Surrogate-model predictions

We ran ML-HSE06 on Se on O's site next to Si on Y's site in cubic Y2O3 (space group Ia-3) and found that its binding energy (positive if they attract) (Se_O(0) + Si_Y(-1) → Se_O–Si_Y(-1)) is 1.3 eV.
When a nearest-neighbor Ge_Sc–Fe_Sc pair in cubic Sc2O3 (space group No. 206) is calculated with surrogate HSE06, the binding energy (positive if they attract) (Fe_Sc(0) + Ge_Sc(+1) → Fe_Sc–Ge_Sc(+1)) is 0.15 eV.
When diffusion of interstitial P in cuprite Cu2O (3+ charge state) is calculated with surrogate HSE06, the migration barrier is 1.17 eV.
When a nearest-neighbor Cl_i–V_Sb pair in zinc-blende GaSb (space group No. 216) is calculated with estimated HSE06, the binding energy (positive if they attract) (v_Sb(+1) + Cl_i(+1) → v_Sb–Cl_i(+2)) is 1.18 eV.
When a nearest-neighbor Se_Ge–Cl_Ge pair in Ge-I is calculated with ML-estimated HSE06 (remark: shallow levels aren't counted), the transition level above valence band (+1/0) is 0.74 eV.
We ran estimated HSE06 on diffusion of interstitial Ge in β-Si3N4 (2- charge state) and found that its migration barrier is 0.49 eV.
When a nearest-neighbor C_i–Hf_Si pair in ZrSiO4 (space group No. 141) is calculated with ML-HSE06, the binding energy (positive if they attract) (Fermi level at mid-gap) is 0.37 eV.
We ran ML-predicted HSE06 on a nearest-neighbor N_O–B_Hf pair in monoclinic HfO2 (space group No. 14) (remark: shallow levels aren't counted) and found that its transition level below conduction band (+2/-2) is 3.2 eV.